| Formula | Method | Remark | Estimated Tauc band gap [eV] |
|---|---|---|---|
| amorphous Zr44Fe30Ge18Ga8 oxide | ML-r2SCAN with HSE06's shift | a learned potential made the glass; this method failed a lab check | 4.44 |
| amorphous Ti0.87B0.07Al0.06O1.793N0.094 | ML-r2SCAN with HSE06's shift | a learned potential made the glass; this method failed a lab check | 3.77 |
| amorphous Ge11Sb24Te29Se36 (at.%) | ML-r2SCAN with HSE06's shift | a learned potential made the glass; this method failed a lab check | 1.05 |
| amorphous As35Sb20Te22Se23 (at.%) | ML-r2SCAN with HSE06's shift | a learned potential made the glass; this method failed a lab check | 0.88 |
| amorphous Hf0.55Al0.45O1.403N0.248 | ML-r2SCAN with HSE06's shift | a learned potential made the glass; this method failed a lab check | 4.43 |
| amorphous (SiO2)0.694(MgO)0.269(Y2O3)0.036 | ML-r2SCAN with HSE06's shift | a learned potential made the glass; this method failed a lab check | 6.47 |
| amorphous Mg0.72Si0.28O0.512N0.512 | ML-r2SCAN with HSE06's shift | a learned potential made the glass; this method failed a lab check | 3.75 |
| amorphous Al0.79La0.21O0.422N0.719 | ML-r2SCAN with HSE06's shift | a learned potential made the glass; this method failed a lab check | 3.90 |